These notes report only estimates from a machine-learned model of what the named methods would give, not calculations or measurements. Some random noise has been added.

What does ML-HSE06 give for the capture energy (drop in energy on adding one neutral interstitial to the neutral cluster) of the Mo_i defect trapped by the vacancy-dopant cluster P4V in Si (Fd-3m)? 1.45 eV.
Checked the ML-r2SCAN segregation energy (minimum dopant energy over interface sites minus its energy within the semiconductor) for substitutional C on the Ge site in the interfacial region of ZrN/Ge(001) (remark: an idealized interface) and got -0.3 eV.
ML-r2SCAN segregation energy (best interface site versus semiconductor bulk, negative values favour pile-up) for the Te_Si substitutional defect at the interface that Si(111) forms with Hf5Si3 (remark: an idealized interface): about -1.8 eV.
Checked the ML-r2SCAN best-site segregation energy (interface minus semiconductor interior) for an interstitial Fe atom where NbCrN (relaxed from COD 1528599) meets Si(001) (remark: an idealized interface) and got about -2.81 eV.
Entry for Rh(111)/β-YF3-type YF3(010) with 9.0 atoms of Al per square nanometre between film and substrate (remark: not checked against measurements): ML-r2SCAN relaxed work of separation (cost per unit area of detaching the film, with the impurity on the more favourable face) = 0.1 J/m2.
Going by ML-HSE06, the pair binding energy (energy of the isolated neutral defects minus that of the neutral pair) for a single Cr interstitial and the Hf interstitial on neighbouring sites in GaSb (F-43m) should be 1.3 eV.
Q: What is the ML-HSE06 neutral-state binding energy for an interstitial C atom next to one Nb atom in place of a host Ge atom in SiGe, ordered as zinc blende (the real alloy is random)? A: about 3.23 eV.
Here the dopant segregation energy for a single Zn interstitial at the buried interface of Zr-covered Si(111) (remark: an idealized interface) is given by ML-r2SCAN as -1.9 eV.
The work of separation (relaxed, with the impurity staying on whichever surface gives the lower energy) that ML-r2SCAN assigns to TiN(001) on Ti-ended 312 MAX-type Ti3AlC2(0001) with 8.2 Cl atoms per square nanometre trapped beneath the film (remark: not checked against measurements) is 0.2 J/m2.
Note that the ML-HSE06 defect-pair binding energy (all species neutral, positive for attraction) for the nearest-neighbour configuration of a single Ga atom replacing Al and H at a site normally held by O in α-Al2O3 is 0.3 eV.
Modelling the Au_i defect at the interface that Si(110) forms with PdSn4 (relaxed from COD 1536196) (remark: an idealized interface) with ML-r2SCAN, one finds that the best-site segregation energy (interface minus semiconductor interior) is about -2.75 eV.
The predicted interface segregation energy for an extra Nb atom between lattice sites where Gd meets Si(001) (remark: an idealized interface), using ML-r2SCAN, is -1.9 eV.
ML-HSE06 puts the neutral-pair binding energy for an interstitial Ta atom and a single H interstitial side by side in AlN (P63mc) at 1.8 eV.
